## BAs(110)–Au3In interface
ML-r2SCAN with HSE06 band edges results
remark: this method failed a lab check
electron injection barrier: 1.52 eV

## MgTiAl2Cu2O7 (Cm), at 300 K
ML-DFT-r2SCAN results
k_L (no isotope scattering): 13.4 W/m-K